ML-r2SCAN+rVV10 gives O5PbSe2 (C2/c) an electron effective mass of 1.2 m_0. ML-r2SCAN+U predicts that BaBrCoO2 (Cmcm) has an electron effective mass of 2.2 m_0. ML-r2SCAN gives Nb2O18Ra4Ti3Y2 (R-3m) an electron effective mass of 1.8 m_0. ML-r2SCAN+rVV10 predicts that As6Sb4Se18 (P21/c) has an electron effective mass of 0.7 m_0. ML-r2SCAN+rVV10 predicts that Ca(CO3)2·4H2O (Fdd2) has an electron effective mass of 5 m_0. ML-r2SCAN gives Ba2CuIrO6 (I4/mmm) an electron effective mass of 2.1 m_0. ML-r2SCAN gives Ac6CsK3O12Rb2 (Cmcm) an electron effective mass of 0.5 m_0. ML-r2SCAN gives Cs3Gd3O24S2Se4 (Pnnm) an electron effective mass of 3 m_0. ML-r2SCAN+rVV10 predicts that BrClHU (R3m) has an electron effective mass of 4 m_0. ML-r2SCAN gives RbCoZnH6 (P312) an electron effective mass of 1.3 m_0. ML-r2SCAN+rVV10 predicts that As2Ca2Ra (P-3m1) has an electron effective mass of 0.6 m_0. ML-r2SCAN+rVV10 gives BeBiCsTe3 (P21/m) an electron effective mass of 0.4 m_0. ML-r2SCAN+rVV10 predicts that AuGeTe3Y (P31) has an electron effective mass of 0.4 m_0. ML-r2SCAN gives Cu2Ge8S3Se8Si (C2/c) an electron effective mass of 0.5 m_0. ML-r2SCAN gives AlBiNa2S4 (I-4m2) an electron effective mass of 0.3 m_0. ML-r2SCAN+U predicts that MnO3Zr (Immm) has an electron effective mass of 0.7 m_0.